LaGa2 [I4_1/amd, no. 141] by ML-PBEsol → room-temperature resistivity 56 uOhm cm
Fe3SnGe2 [P6/mmm, no. 191] by ML-PBEsol+SOC → room-temperature resistivity 59 uOhm cm
YCo [Pnma, no. 62] by ML-r2SCAN → room-temperature resistivity 80 uOhm cm
Ir2Pd [Immm] by ML-r2SCAN → room-temperature resistivity 10 uOhm cm